Machine-learning estimates, not calculations

surrogate r2SCAN+rVV10 predicts that Pt3Sn(111) on NiGe(011) (MnP structure) (remark: this method has passed no lab check, and failed one on pairs that react) has an ideal work of separation of 2.59 J/m^2.
surrogate r2SCAN+rVV10 predicts that Pt2Si3(10-10) (P63/mmc) deposited on YPd3(100) (Pm-3m) has an ideal work of separation of 3.37 J/m^2.
surrogate r2SCAN+rVV10 gives P213 FeSi(100) on Pnma PbCl2(001) an ideal work of separation of 0.79 J/m^2.
surrogate r2SCAN+rVV10 gives NbN(10-12) (P-6m2) deposited on MoSi2(110) (I4/mmm) an ideal work of separation of 3.69 J/m^2.
surrogate r2SCAN+rVV10 predicts that C2/c Y2SiO5(11-1) on P4/nmm LaCuOSe(101) has an ideal work of separation of 1.33 J/m^2.
surrogate r2SCAN+rVV10 gives P63/mmc TaS2(0001) on I4/m Nb5Te4(110) an ideal work of separation of 0.6 J/m^2.
surrogate r2SCAN+rVV10 gives LiGa(111) (Fd-3m) deposited on Bi2O2Se(101) (I4/mmm) (remark: this method failed a lab check: work of separation) an ideal work of separation of 1.28 J/m^2.
surrogate r2SCAN+rVV10 predicts that I41md NbAs(103) on R-3m KErS2(0001) (remark: this method failed a lab check: work of separation) has an ideal work of separation of 0.31 J/m^2.
surrogate r2SCAN+rVV10 predicts that NdRhO3(011) (Pnma) deposited on HfSiO4(110) (I41/amd) has an ideal work of separation of 1.77 J/m^2.
surrogate r2SCAN+rVV10 gives LaCu2(10-10) (P6/mmm) deposited on Cu2HgSiS4(010) (Pmn21) (remark: this method failed a lab check: work of separation) an ideal work of separation of 1.97 J/m^2.
surrogate r2SCAN+rVV10 gives Pm-3m SrMnO3(100) on Fm-3m LiF(100) an ideal work of separation of 1.1 J/m^2.
surrogate r2SCAN+rVV10 predicts that HoRh(111) (Pm-3m) deposited on ZrRu(110) (Pm-3m) has an ideal work of separation of 3.51 J/m^2.